formula  symmetry  functional  remark  result
TiRhCu  P-6m2  ML-r2SCAN meta-GGA  -  average interband dielectric loss factor ε″ over the 800–2500 nm band 37
Ni2CoO6  P-1  ML-r2SCAN meta-GGA  -  net magnetization 0.00 μ_B/atom
CaGeSi  Cmcm  ML-r2SCAN meta-GGA  -  D(E_F) 0.29 per eV per atom
cobalt monoboride (110) contact on gadolinium oxide (110)  -  ML-r²SCAN+rVV10 with HSE06 band edges  this method failed a lab check; 4f levels left out  E_F − E_v at the interface 3.5 eV
Bi2Sr3Na3P  P-62m  ML-r²SCAN+rVV10 and r²SCAN  -  electron polaron binding energy E_p 10 meV
LaAu9In2  R-3m  ML-r2SCAN meta-GGA  -  Im ε_inter at ħω = 0.75 eV 62
TiCaLi2F8  I-4  ML-r2SCAN meta-GGA  -  m*_h,∥c 18 m₀
Y6SiAg5GeOs2  Cmmm  ML-r2SCAN meta-GGA  -  electronic DOS at the Fermi energy 0.51 per eV per atom